Surrogate-model predictions

Task: estimate the ML-predicted DFT-HSE06 result for a defect pair of an interstitial vanadium atom and indium-site tantalum in Ga1 In1 O4 Zn1 (#10) (ordered alloy phase) (remark: shallow levels aren't counted).
Answer: transition level above valence band (+3/+2) 2.14 eV

Q: What does ML-estimated DFT-HSE06 give for a defect pair of an interstitial copper atom and an interstitial chromium atom (Cu$_{i}$–Cr$_{i}$) in diamond cubic Si?
A: The binding energy (positive if they attract) (Cr_i(+1) + Cu_i(+1) → Cr_i–Cu_i(+2)) is -0.09 eV.

Q: What does ML-DFT-HSE06 give for N on O's site next to a vacancy of Zr in monoclinic ZrO2 (P21/c) (remark: shallow levels aren't counted)?
A: The transition level below conduction band (+1/0) is 2.72 eV.

Task: estimate the ML-DFT-HSE06 result for a defect pair of an interstitial potassium atom and the oxygen vacancy (K$_{i}$–V$_{O}$) in monoclinic Ga$_{2}$O$_{3}$.
Answer: binding energy (positive if they attract) (Fermi level at the host's own trapped hole's level) -0.49 eV

Task: estimate the ML-estimated DFT-HSE06 result for As on N's site next to a vacancy of Al in wurtzite AlN (P63mc).
Answer: binding energy (positive if they attract) (Fermi level at mid-gap) 3.32 eV

Q: What does ML-estimated DFT-HSE06 give for a defect pair of hafnium-site potassium and hafnium-site barium (KHf–BaHf) in monoclinic HfO$_{2}$ (#14) (remark: shallow levels aren't counted)?
A: The transition level above valence band (-1/-3) is 2.05 eV.

Q: What does estimated DFT-HSE06 give for a defect pair of gallium-site titanium and gallium-site copper (TiGa–CuGa) in cubic GaAs?
A: The binding energy (positive if they attract) (Cu_Ga(-1) + Ti_Ga(+1) → Cu_Ga–Ti_Ga(0)) is 0.38 eV.

Task: estimate the ML-estimated DFT-HSE06 result for Ga on Ge's site next to Mg on Ge's site in rutile GeO2 (P42/mnm).
Answer: binding energy (positive if they attract) (Ga_Ge(-1) + Mg_Ge(-1) → Ga_Ge–Mg_Ge(-2)) -0.15 eV

Q: What does ML-DFT-HSE06 give for a defect pair of magnesium-site titanium and magnesium-site beryllium (TiMg–BeMg) in rock salt MgO (remark: shallow levels aren't counted)?
A: The transition level above valence band (+1/0) is 4.8 eV.

Q: What does surrogate DFT-HSE06 give for a defect pair of oxygen-site phosphorus and silicon-site calcium (PO–CaSi) in alpha-quartz SiO$_{2}$ (remark: shallow levels aren't counted)?
A: The transition level above valence band (-2/-3) is 6.22 eV.

Q: What does ML-predicted DFT-HSE06 give for a defect pair of gallium-site manganese and gallium-site germanium (MnGa–GeGa) in wurtzite GaN?
A: The binding energy (positive if they attract) (Ge_Ga(+1) + Mn_Ga(-1) → Ge_Ga–Mn_Ga(0)) is 0.52 eV.

Task: estimate the estimated DFT-HSE06 result for a defect pair of the aluminum vacancy and aluminum-site copper (VAl–CuAl) in α-Al$_{2}$O$_{3}$ (#167) (remark: shallow levels aren't counted).
Answer: transition level above valence band (-4/-5) 4.98 eV

Q: What does estimated DFT-HSE06 give for In on C's site next to interstitial Li in 4H-SiC (P63mc)?
A: The binding energy (positive if they attract) (In_C(+1) + Li_i(+1) → In_C–Li_i(+2)) is 0.35 eV.

Q: What does ML-DFT-HSE06 give for a defect pair of an arsenic self-interstitial and gallium-site calcium (As$_{i}$–Ca$_{Ga}$) in CuAu-I ordered InGaAs$_{2}$ (#115) (ordered alloy phase)?
A: The binding energy (positive if they attract) (between neutral defects) is 1.24 eV.

Task: estimate the estimated DFT-HSE06 result for a defect pair of an interstitial vanadium atom and substitutional strontium in diamond-cubic Ge (remark: shallow levels aren't counted).
Answer: transition level below conduction band (+2/+1) 0.73 eV

Q: What does surrogate DFT-HSE06 give for a defect pair of cadmium-site zinc and cadmium-site indium (ZnCd–InCd) in zinc blende CdTe (#216)?
A: The binding energy (positive if they attract) (Fermi level at the conduction band's bottom) is 0.06 eV.

Task: estimate the ML-DFT-HSE06 result for a defect pair of an interstitial sodium atom and zirconium-site lanthanum (Na$_{i}$–La$_{Zr}$) in Hf1 O4 Zr1 (#7) (ordered alloy phase).
Answer: binding energy (positive if they attract) (La_Zr(-1) + Na_i(+1) → La_Zr–Na_i(0)) 0.27 eV

Q: What does ML-DFT-HSE06 give for a defect pair of an interstitial iron atom and hafnium-site sodium (Fe$_{i}$–Na$_{Hf}$) in hafnon (HfSiO$_{4}$) (remark: shallow levels aren't counted)?
A: The transition level above valence band (+1/0) is 1.39 eV.

Q: What does ML-predicted DFT-HSE06 give for a defect pair of an interstitial chromium atom and phosphorus-site sulfur (Cr$_{i}$–S$_{P}$) in zinc blende GaP (#216)?
A: The binding energy (positive if they attract) (S_P(+1) + Cr_i(+1) → S_P–Cr_i(+2)) is -0.39 eV.

Task: estimate the estimated DFT-r2SCAN result for cobalt interstitial migration in zinc blende ZnS (q = 0).
Answer: migration barrier 0.41 eV

Q: What does estimated DFT-HSE06 give for a defect pair of an interstitial oxygen atom and an interstitial copper atom (O$_{i}$–Cu$_{i}$) in 2H-WSe$_{2}$ (#194)?
A: The binding energy (positive if they attract) (between neutral defects) is 0.21 eV.

Q: What does ML-predicted DFT-r2SCAN give for chromium interstitial migration in rhombohedral YOF (q = 0)?
A: The migration barrier is 1.9 eV.

Q: What does estimated DFT-HSE06 give for Ga on O's site next to Ge on Ti's site in rutile TiO2 (P42/mnm)?
A: The binding energy (positive if they attract) (between neutral defects) is 0.41 eV.

Task: estimate the ML-DFT-HSE06 result for a defect pair of substitutional tellurium and substitutional silicon (TeC–SiC) in cubic diamond (C).
Answer: binding energy (positive if they attract) (Si_C(0) + Te_C(+1) → Si_C–Te_C(+1)) -1.08 eV

Q: What does ML-predicted DFT-HSE06 give for interstitial H next to interstitial Ni in Si2N2O (Cmc21) (remark: shallow levels aren't counted)?
A: The transition level above valence band (+1/-1) is 3.76 eV.